A fitted model's guesses for real and hypothetical materials (not calculations)

At the ML-r2SCAN+U level, Co₃O₁₄P₄Sr in P2₁/c shows a Poisson's coefficient ν of 0.278.
According to ML-DFT-r2SCAN, BaMgSn₂Zn₂ in C2/m has a Poisson's coefficient ν of 0.272.
At the ML-DFT-r2SCAN level, SrCa4Al in P4/mmm shows a Poisson's coefficient ν of 0.233.
According to ML-DFT-r2SCAN, AgAu₄Ni₅ in P4/mmm has a Poisson's coefficient ν of 0.370.
According to ML-DFT-r2SCAN, AsGe₂Te₅ in I4/mcm has a Poisson's coefficient ν of 0.290.
According to ML-DFT-r2SCAN, ZnBC4N4 in P-43m has a Poisson's coefficient ν of 0.409.
At the ML-DFT-r2SCAN level, SnUZn in Pccm shows a Poisson's coefficient ν of 0.238.
According to ML-DFT-r2SCAN, ZrNi4Al5 in Immm has a Poisson's coefficient ν of 0.261.
At the ML-r2SCAN+U level, Cr₂MoO₉Zn₃ in P6₃/mmc shows a Poisson's coefficient ν of 0.325.
At the ML-DFT-r2SCAN level, CdMg₃S₄ in Pmn2₁ shows a Poisson's coefficient ν of 0.348.
At the ML-DFT-r2SCAN level, MgRu₃Si₂ in P4/mmm shows a Poisson's coefficient ν of 0.285.
According to ML-DFT-r2SCAN, Ag₆GaMg in P4/mmm has a Poisson's coefficient ν of 0.383.